Surrogate-model predictions

| compound | case | functional | remark | transition level above valence band (0/-1) [eV] |
|---|---|---|---|---|
| m-hafnium(IV) oxide | Sn dopant on a Hf site neighboring a Hf self-interstitial | surrogate HSE06 hybrid DFT | shallow levels aren't counted | 5.03 |